Estimated by a model fitted to DFT

[surrogate HSE] zinc-blende CdTe, interstitial vanadium diffusion, charge state +1: migration barrier = 0.77 eV
[ML-estimated HSE06] GaP [F-43m], interstitial W atoms in the +6 charge state, zinc-blende: activation energy for migration = 2.83 eV
[surrogate HSE06] α-quartz SiO2, substitutional tin on the silicon sublattice next to tellurium on the oxygen site: pair binding energy at total charge +3 = 1.96 eV
[ML-estimated r2SCAN] La2O3, +2 state of the interstitial Co atom, hexagonal: energy barrier for diffusion (excluding formation) = 0.93 eV
[estimated HSE06] fluorite CaF2, C_F-H_i complex: binding energy, neutral complex from neutral partners = 4.6 eV
[ML-r2SCAN] WS2 [P63/mmc], migration of interstitial Mo, bulk 2H, charge 0: migration energy = 1.33 eV
[ML-estimated HSE06] monoclinic HfO2, 1NN complex of B on the Hf sublattice with Li occupying one Hf site (remark: shallow levels aren't counted): transition level above valence band (-1/-2) = 1.43 eV
[ML-predicted hybrid DFT (HSE06)] rutile TiO₂, vanadium hopping between interstitial positions, q=+3: migration barrier = 1.13 eV